Learned estimates of DFT results (not simulated directly).

We ran ML-r2SCAN+U on Bi1 F6 Mn1 (space group C2/m) and found that its bulk modulus K is 35.4 GPa. When Mo1 O3 Sc1 (space group R3c) is calculated with ML-r2SCAN+U, the bulk modulus K is 190 GPa. When Fe1 Hf4 Si3 (space group Pmm2) is calculated with ML-r2SCAN+rVV10, the bulk modulus K is 153 GPa. When SrIrPd2Ga4 (space group P3m1) is calculated with ML-r2SCAN meta-GGA, the bulk modulus K is 88 GPa. We ran ML-r2SCAN meta-GGA on Al8 In4 Rh9 (space group Cm) and found that its bulk modulus K is 148 GPa. When S8 Sc15 Te4 Tl3 (space group I4/m) is calculated with ML-r2SCAN meta-GGA, the bulk modulus K is 80 GPa. When Ga1 Ge1 La1 Ni2 (space group P4/nmm) is calculated with ML-r2SCAN meta-GGA, the bulk modulus K is 114 GPa. We ran ML-r2SCAN+U on Ba1 Ge1 O7 Te2 (space group Ama2) and found that its bulk modulus K is 66 GPa. When YNb5VPt (space group Pmmn) is calculated with ML-r2SCAN meta-GGA, the bulk modulus K is 146 GPa. We ran ML-r2SCAN meta-GGA on Ba1 La1 Mg2 (space group P4/mmm) and found that its bulk modulus K is 23.0 GPa. We ran ML-r2SCAN meta-GGA on Al1 Be1 Cu1 S3 (space group Cm) and found that its bulk modulus K is 91 GPa. When Mg1 Ni6 Zn6 (space group Immm) is calculated with ML-r2SCAN meta-GGA, the bulk modulus K is 140 GPa.